Estimated by a model fitted to DFT

Calculations on diffusion of interstitial Hf in bixbyite Y2O3 (net charge +4) with ML-r²SCAN yield a migration barrier of 2.07 eV.
Calculations on the Sr–vacancy pair moving on the In sublattice in zinc-blende InP (net charge -4) with estimated r²SCAN yield a migration barrier of 2.03 eV.